At the ML-HSE06 level, C20H17NO [P-1] shows an electronic permittivity of 3.04.
According to ML-HSE06, LiScSe2 [R-3m, No. 166] has an electronic permittivity of 6.60.
At the ML-HSE06 level, Ba6Ga6As5N5 [P1] shows an electronic permittivity of 7.78.
According to ML-r2SCAN and r2SCAN+rVV10, BiAlS3 [P21/c] has an electronic permittivity of 7.09.